ML-r2SCAN+rVV10 predicts that ordered La₃BS₀.₅Se₁.₅ [C2/m, no. 12] has a ħω_p (max) of 1.83 eV.